Surrogate-model predictions

Q: What does ML-predicted HSE06 hybrid DFT give for the Zn–Zn complex (Zn_Ga–Zn_O) in IGZO (InGaZnO₄) [P2/m] (alloy in an ordered configuration)?
A: The E_bind for Zn_Ga⁻¹ + Zn_O⁺² -> (Zn_Ga–Zn_O)⁺¹ (isolated defects minus complex) is 1.61 eV.

Task: estimate the ML-estimated HSE06 hybrid DFT result for the S–Te complex (S_Ge–Te_Ge) in germanium (Ge).
Answer: E_bind for S_Ge⁰ + Te_Ge⁺² + 2 e⁻ -> (S_Ge–Te_Ge)⁰ (isolated defects minus complex) 1.67 eV

Task: estimate the estimated HSE06 hybrid DFT result for the As–N complex (As_O–Nᵢ) in monoclinic hafnium oxide [P2₁/c].
Answer: E_bind for neutral defects (isolated defects minus complex) 1.86 eV

Task: estimate the ML-predicted HSE06 hybrid DFT result for the Ti–Mn complex (Ti_Zr–Mnᵢ) in baddeleyite (zirconia).
Answer: E_bind for n-type limit, EF = Ec (isolated defects minus complex) 0.14 eV